These calculated values have been blurred a little, so none is exact

crystal, space group, system, functional, remark, result
beta-Ga2O3, C2/m, Ti_Ga-Zn_Ga associate, approximate HSE06 hybrid DFT, -, pairing energy (energy cost of separating the pair) for (Ti_Ga-Zn_Ga)^{2+} from Ti_Ga^{+} + Zn_Ga^{+} -0.55 eV
α-BeO, -, B_Be-B_Be associate, approximate HSE06 hybrid DFT, -, pairing energy (energy cost of separating the pair) for (B_Be-B_Be)^{-} from B_Be^{-} + B_Be^{0} 2.54 eV
monoclinic HfO2, P21/c, N on O's site next to a vacancy of O, approximate HSE06 hybrid DFT, -, pairing energy (energy cost of separating the pair) for (N_O-V_O)^{3+} from N_O^{+} + V_O^{2+} -0.16 eV
wurtzite AlN, P63mc, Mg_Al-Mg_Al associate, approximate HSE06 hybrid DFT, -, pairing energy (energy cost of separating the pair) for (Mg_Al-Mg_Al)^{+} from Mg_Al^{0} + Mg_Al^{0} + h⁺ 0.25 eV
diamond cubic Si, Fd-3m, B_Si-In_Si associate, approximate HSE06 hybrid DFT, -, pairing energy (energy cost of separating the pair) for neutral pair from neutral constituents 0.44 eV
rutile (TiO2), -, Al_Ti-Ga_Ti associate, approximate HSE06 hybrid DFT, sensitive to the host's soft mode; the host may rearrange around Al_Ti–Ga_Ti(+1), pairing energy (energy cost of separating the pair) for (Al_Ti-Ga_Ti)^{+} from Al_Ti^{+} + Ga_Ti^{0} 0.42 eV
C, Fd-3m, Al_C-V_C associate, approximate HSE06 hybrid DFT, -, pairing energy (energy cost of separating the pair) for (Al_C-V_C)^{0} from Al_C^{0} + V_C^{0} 7.84 eV
CaF2, Fm-3m, Na on Ca's site next to O on F's site, approximate HSE06 hybrid DFT, the host may rearrange around O_F(+2), pairing energy (energy cost of separating the pair) for (Na_Ca-O_F)^{2+} from Na_Ca^{0} + O_F^{2+} 1.48 eV
InGaZnO4, P2/m, "Sn on In's site next to interstitial O, an ordered alloy", approximate HSE06 hybrid DFT, Sn_In–O_i(-1) is lower with its parts further apart, pairing energy (energy cost of separating the pair) for (Sn_In-O_i)^{-} from Sn_In^{+} + O_i^{2-} 0.15 eV
zinc-blende GaAs, F-43m, S_As-Se_As associate, approximate HSE06 hybrid DFT, the host may rearrange around S_As–Se_As(0), pairing energy (energy cost of separating the pair) for (S_As-Se_As)^{0} from S_As^{+} + Se_As^{+} + 2 e⁻ -0.11 eV
low quartz (SiO2), -, N_O-H_i associate, approximate HSE06 hybrid DFT, -, pairing energy (energy cost of separating the pair) for (N_O-H_i)^{+} from N_O^{0} + H_i^{+} 1.57 eV
4H-SiC, -, N_C-Ti_Si associate, approximate HSE06 hybrid DFT, -, pairing energy (energy cost of separating the pair) for (N_C-Ti_Si)^{+} from N_C^{+} + Ti_Si^{0} 0.88 eV
wurtzite GaN, -, C_N-C_N associate, approximate HSE06 hybrid DFT, -, pairing energy (energy cost of separating the pair) for (C_N-C_N)^{-} from C_N^{-} + C_N^{0} 0.37 eV
monoclinic ZrO2, P21/c, Ca_Zr-Ga_Zr associate, approximate HSE06 hybrid DFT, -, pairing energy (energy cost of separating the pair) for (Ca_Zr-Ga_Zr)^{3-} from Ca_Zr^{2-} + Ga_Zr^{-} -0.02 eV
hexagonal GeO2, -, F_O-N_O associate, approximate HSE06 hybrid DFT, F_O–N_O(+1) has rearranged away from the named sites, pairing energy (energy cost of separating the pair) for (F_O-N_O)^{+} from F_O^{+} + N_O^{0} 0.88 eV
Cu2O, Pn-3m, vacancy of Cu next to a vacancy of Cu, approximate HSE06 hybrid DFT, the host may rearrange around v_Cu–v_Cu(-1), pairing energy (energy cost of separating the pair) for E_F = E_v + E_g/2 -0.35 eV
HfZrO4, Pc, "C on O's site next to C on O's site, an ordered alloy", approximate HSE06 hybrid DFT, a level of C_O–C_O may be missing, pairing energy (energy cost of separating the pair) for (C_O-C_O)^{2+} from C_O^{0} + C_O^{2+} 5.38 eV
β-Si3N4, P63/m, Hf on Si's site next to Si on N's site, approximate HSE06 hybrid DFT, Hf_Si–Si_N(+3) may not be converged, pairing energy (energy cost of separating the pair) for (Hf_Si-Si_N)^{3+} from Hf_Si^{0} + Si_N^{2+} + h⁺ 3.13 eV
α-Al2O3, R-3c, Ga_Al-Si_Al associate, approximate HSE06 hybrid DFT, some electrons of Ga_Al–Si_Al(-3) may be the host's own; some electrons of Ga_Al(-2) may be the host's own; some electrons of Si_Al(-3) may be the host's own, "pairing energy (energy cost of separating the pair) for n-type limit, E_F = E_c -0.26 eV"